molybdenum oxide Mo<sub>3</sub>O<sub>4</sub> (R-3)
functional: ML-r2SCAN meta-GGA
average linear thermal expansion coefficient at 300 K: 4 ppm/K